{"compound": "BaB₂S₄", "space_group": "P2₁/c", "system": "(110)-oriented surface", "method": "ML-RPBE", "RPBE adsorption energy of O [eV]": 1.12}
{"compound": "CdSiAs2", "space_group": "I-42d", "system": "(110) surface", "method": "an ML model of the study of adsorption in HSE06+D4 (starting from r²SCAN's structures)", "energy of adsorption of CO from the D4-corrected HSE06 hybrid functional [eV]": -0.51}
{"compound": "Sc₂Ir₂Zn intermetallic", "space_group": "C2/c", "system": "(101̄)-oriented surface", "method": "ML-RPBE", "RPBE adsorption energy of C [eV]": 2.04}
{"compound": "Sc₂TiPt₃ intermetallic", "space_group": "Immm", "system": "(101)-oriented surface", "method": "an ML model of the study of adsorption in HSE06 (starting from r²SCAN's structures)", "ΔE_ads(CO) at the HSE06 level [eV]": -1.72}
{"compound": "Sc3Zn3Co6Si5", "space_group": "Cm", "system": "(010) surface", "method": "ML-RPBE", "ΔE_ads(OH) at the RPBE level [eV]": -1.52}
{"compound": "HfCuGe (hafnium copper germanide)", "space_group": "I4/mmm", "system": "(112)-oriented surface", "method": "ML-BEEF-vdW, on RPBE's structures", "E_ads(O) from BEEF-vdW [eV]": -1.12}
{"compound": "Ba7La17BiSb14", "space_group": "Cmmm", "system": "(210) surface", "method": "ML-RPBE", "RPBE adsorption energy of H [eV]": -0.73}
{"compound": "LaY₂Ni intermetallic", "space_group": "Cmcm", "system": "(001)-oriented surface", "method": "ML-RPBE", "RPBE adsorption energy of O [eV]": -3.22}
{"compound": "Ca5Sb2", "space_group": "R-3m", "system": "(0001) surface", "method": "ML-RPBE", "RPBE adsorption energy of N [eV]": -1.20}
{"compound": "Na2Pt3S", "space_group": "R-3m", "system": "(0001) surface", "method": "ML-RPBE", "RPBE adsorption energy of H [eV]": -0.29}
{"compound": "Sr₃Ge₂N₂", "space_group": "P2₁/m", "system": "(101̄)-oriented surface", "method": "ML-r2SCAN", "r²SCAN ΔE_ads(N) [eV]": 0.04}
{"compound": "SrPd₅Si₂ (strontium palladium silicide)", "space_group": "Immm", "system": "(100)-oriented surface", "method": "ML-r2SCAN", "r²SCAN ΔE_ads(H) [eV]": -0.56}
{"compound": "Ni₄P₂Pb₆Se₅S", "space_group": "P3̄m1", "system": "(112̄0)-oriented surface", "method": "ML-r2SCAN", "r²SCAN ΔE_ads(H) [eV]": -0.19}
{"compound": "TaAu₆In₅ intermetallic", "space_group": "I4/mmm", "system": "(001)-oriented surface", "method": "ML-RPBE", "RPBE adsorption energy of H [eV]": 0.28}
{"compound": "GdBiFe₂O₆ (gadolinium bismuth iron oxide)", "space_group": "Pmc2₁", "system": "(010)-oriented surface", "method": "an ML model of the study of adsorption in HSE06 (starting from r²SCAN's structures)", "ΔE_ads(OH) at the HSE06 level [eV]": 0.94}
{"compound": "YSc₅Pd₇ intermetallic", "space_group": "Imm2", "system": "(310)-oriented surface", "method": "ML-BEEF-vdW, on RPBE's structures", "E_ads(H) from BEEF-vdW [eV]": -0.62}
{"compound": "MgIn₂GeN₄", "space_group": "Pmn2₁", "system": "(110)-oriented surface", "method": "an ML model of the study of adsorption in HSE06 (starting from r²SCAN's structures)", "energy of oxygen adsorption with the Heyd–Scuseria–Ernzerhof (HSE06) functional [eV]": 2.04}
{"compound": "YMn₂AlC (yttrium manganese aluminum carbide)", "space_group": "Cmcm", "system": "(010)-oriented surface", "method": "ML-RPBE", "ΔE_ads(CO) at the RPBE level [eV]": -1.70}
{"compound": "W₂Tc₂H₃ (tungsten technetium hydride)", "space_group": "Pbam", "system": "(010)-oriented surface", "method": "an ML model of the study of adsorption in HSE06+D4 (starting from r²SCAN's structures)", "E_ads(O) from HSE06+D4 [eV]": -0.94}
{"compound": "Zr₄BC₃", "space_group": "Pm3̄m", "system": "(100)-oriented surface", "method": "ML-r2SCAN", "*H₂O adsorption energy ΔE from r2SCAN [eV]": -0.84}
{"compound": "Cu2BeGeTe4", "space_group": "I-4", "system": "(100) surface", "method": "ML-RPBE", "RPBE adsorption energy of S [eV]": -0.74}
{"compound": "CuAlO(AsO₄)", "space_group": "P2₁/c", "system": "(001)-oriented surface", "method": "an ML model of the study of adsorption in HSE06 (starting from r²SCAN's structures)", "ΔE_ads(OH) at the HSE06 level [eV]": 1.49}
{"compound": "MgBr (magnesium bromide)", "space_group": "P4/mmm", "system": "(101)-oriented surface", "method": "ML-RPBE", "RPBE adsorption energy of H [eV]": 0.07}
{"compound": "GeLa₂Se₄", "space_group": "P2/m", "system": "(121)-oriented surface", "method": "ML-RPBE", "RPBE adsorption energy of H [eV]": 0.76}